At room temperature, Mn0.34Zn0.66SiN2 has an ML-estimated fundamental band gap of 4.10 eV.